Provenance: each value below was estimated by a machine-learned model emulating the named method, and none was calculated or measured. Some random noise has been added.

Turning to the product of the Cu_i defect falling into the O monovacancy in MgO (Fm-3m), the surrogate HSE06 binding energy (energy released when two neutral defects form a neutral pair) amounts to 4.8 eV.
Property: work of adhesion (energy per area to part the interface into relaxed surfaces, leaving the impurity where the energy is lower); system: the Ca(111)/TaN-ended Ta2N(-12-11) (ε-Fe2N structure) interface with B at 8.8 atoms per nm² (remark: not checked against measurements); surrogate r2SCAN value: 2.6 J/m².
For a layer of Au(111) on a substrate of K-ended cubic perovskite-type KMgF3(001) with an amount of O equivalent to 0.38 ML sandwiched between them (remark: not checked against measurements), surrogate r2SCAN gives the relaxed separation work (lower of the values for leaving the impurity on the film or on the substrate) as 0.09 J/m².
If surrogate HSE06 is used for a single Mo atom replacing Si and the Ag interstitial on neighbouring sites in Si (Fd-3m), the resulting complex binding energy (sum of the two neutral formation energies minus that of the neutral pair) is 2.82 eV.
For interstitial Ni trapped by a dopant-vacancy complex of composition Sb3V in Ge (Fd-3m), surrogate HSE06 gives the neutral-interstitial binding energy as about 2.1 eV.
The relaxed separation work (lower of the values for leaving the impurity on the film or on the substrate) that surrogate r2SCAN+rVV10 assigns to the Al(111)/LaB6(111) (calcium hexaboride structure) junction incorporating S at a dose of 6.7e14 cm^-2 (remark: this method has passed no lab check, and failed one on pairs that react) is 0.5 J/m².
For an overlayer of Mo(110) on B-ended aluminium diboride-type TiB2(0001) with 11.8 atoms/nm² of N at the buried interface (remark: this method has passed no lab check, and failed one on pairs that react), surrogate r2SCAN+rVV10 gives the film-substrate work of separation (including relaxation, with the impurity remaining on the surface where it is more stable) as 2.5 J/m2.
For the work of separation after relaxation for Sr(111) on W-ended WC(0001) (tungsten carbide structure) with Mn at 3/4 monolayer coverage where the two meet (remark: not checked against measurements), the surrogate r2SCAN value is about 2.1 J/m2.
We consider a complex of a single Au interstitial and a single Cd atom replacing In at nearest-neighbour separation in zinc-blende InP, for which the surrogate HSE06 binding energy (energy released when two neutral defects form a neutral pair) is 1.4 eV.
For the segregation energy for one Ga atom in place of a host Si atom placed at the Rh2Sb-on-Si(110) interface (remark: an idealized interface), the surrogate r2SCAN value is -0.72 eV.
The defect-defect binding energy for an extra Cl atom between lattice sites adjacent to one Ga atom in place of a host Si atom in silicon (remark: all defects neutral), according to surrogate HSE06, is 1.01 eV.
